Bi1 Mn1 O6 Sb1 (P3̄1c, #163), (0001) face, from the bulk band edges | ML-HSE06 | ionization potential: 5.65 eV
AgHg2BiS4 (I-42m), (001) surface, from the bulk band edges | ML-HSE06 | ionization potential: 5.78 eV
BaAg2GeS4 (I222), (001) surface, from the bulk band edges | ML-r2SCAN | ionization potential: 4.82 eV
Cs1 Ga2 O6 Ru1 (Cmcm, #63), (010) face, from the bulk band edges | ML-r2SCAN+U | ionization potential: 3.60 eV
Ge1 N2 Na8 O3 (P1, #1), (111) face, from the bulk band edges | ML-HSE06 | ionization potential: 2.94 eV
Br1 Cd1 S2 Sb1 (C2/m, #12), (100) face, from the bulk band edges | ML-r2SCAN | ionization potential: 6.09 eV
O7 P2 S1 (Pmn2₁, #31), (110) face, from the bulk band edges | ML-r2SCAN+rVV10 | ionization potential: 9.64 eV
As1 Cu1 Te2 (Cc, #9), (010) face, from the bulk band edges | ML-r2SCAN+rVV10 | ionization potential: 4.78 eV